Machine-learning estimates for real and hypothetical materials:

According to ML-r²SCAN, a neutral vacant oxygen site in LaTiVO6 (space group P312) has a change in total cell magnetization due to one vacancy of 2.09 Bohr magnetons.